Rough figures, taken from calculations and perturbed at random

formula & symmetry & case & method & long-range migration barrier (along [0 0 1]) [eV] \\
\hline
HfO2 & Pca21 & migration of interstitial Pd, polar orthorhombic, charge 0 & approximate HSE06 & 0.89 \\